A fitted model's guesses for possibly hypothetical materials.

[ML-r2SCAN meta-GGA] NiCu8 (space group P-62m): shear modulus of elasticity = 59 GPa
[ML-r2SCAN meta-GGA] Lu2Cd4ThO4S5 (space group I-4m2), neutral vacancy on the O sublattice (V_O), oxygen chemical potential at its upper limit: E_f = 6.43 eV
[an ML model of the study of adsorption in HSE06 (starting from r2SCAN's structures)] LaAu2In4 (space group Pnma), (201) surface: S adsorption energy (HSE06) = -1.56 eV
[ML-RPBE] (40-1) V2Pd3 surface (space group C2/m): work function = 4.25 eV
[an ML model of the study of a defect (r2SCAN, against HSE06's band edges, with one trapped carrier's self-interaction removed)] AgAuSc2O4 (space group P-6m2), Cl replacing O (Cl_O) (remark: further charges may be stable): ΔHf of the defect at EF = E_VBM + Eg/2 in its most favorable growth limit = 3.07 eV
[ML-r2SCAN meta-GGA] TmY4Ag5 (space group Fdd2): E_form = -0.30 eV/atom
[ML-r2SCAN with hybrid band edges] GaSb with an amorphous Ta0.7Zr0.3O2.35 overlayer (remark: a learned potential made the glass; this method failed a lab check): ΔEc (Ta0.7Zr0.3O2.35 relative to GaSb) = 1.43 eV
[ML-HSE06 hybrid DFT] HgI2-type ZnCl2: ε_inf = 2.98
[ML-HSE06 hybrid DFT] melt-quenched amorphous Ca0.43Ta0.31Si0.26O1.725 (remark: a learned potential made the glass): predicted bandgap energy with band tails included = 5.15 eV
[ML-DFT (PBEsol)] Y4La2H (space group I4/mmm): resistivity ρ at 300 K = 131 μΩ-cm
[ML-r2SCAN+rVV10] Nb2Co2GaSb (space group P-4m2), temperature: 300: average lattice thermal conductivity κL at room temperature without isotope scattering (Boltzmann transport equation, r2SCAN) = 22.1 W m⁻¹ K⁻¹
[ML-r2SCAN meta-GGA] Nb5Sb4 contact on Ga2AsP(001): interface energy per unit area = 0.90 J/m2
[ML-r2SCAN+rVV10] melt-quenched amorphous B0.84La0.16OxNy (N/(N+O) = 0.2) (remark: a learned potential made the glass): E-modulus = 65 GPa
[ML-r2SCAN meta-GGA] B3PSe6 (space group C2): hole effective mass = 0.97 m0
[ML-r2SCAN meta-GGA] crystalline Ta3HfN4/amorphous HfSiO4 interface, with 7 O/nm² at the interface (remark: a learned potential made the glass; this method failed a lab check): gate electrode EWF = 5.14 eV
[ML-HSE06 hybrid DFT] Ba2MgBiSb (space group Cmc21), La replacing Ba (La_Ba) (remark: further charges may be stable): (0/+) level relative to the valence band maximum = 1.15 eV